Properties predicted by machine learning for known or invented materials (not first-principles results):

We ran ML-r2SCAN on Sc3CoRh2 (P4/mmm) and found that its K0 is 131 GPa.

When La12MgIn6Ga9Sn2 (P-3m1) is calculated with ML-r2SCAN, the K0 is 55 GPa.

We ran ML-r2SCAN on LaInGa5 (P4/mmm) and found that its K0 is 59 GPa.

When Ce3GeBiO3 (P2/m) is calculated with ML-r2SCAN+rVV10, the K0 is 71 GPa.

We ran ML-r2SCAN on Ag3Ga6Al (P-3m1) and found that its K0 is 76 GPa.

When La4NpN5 (I4) is calculated with ML-r2SCAN, the K0 is 122 GPa.

When Fe2RhNi3B3 (Fmmm) is calculated with ML-r2SCAN, the K0 is 246 GPa.

When Sc13Mo3N16 (Pm-3m) is calculated with ML-r2SCAN, the K0 is 232 GPa.